SrZnO₂(001) [Pnma] with an In(101) [I4/mmm] overlayer / ML-r2SCAN+rVV10 (remark: this method failed a lab check) / work per unit area to separate the interface into two free surfaces 0.9 J/m²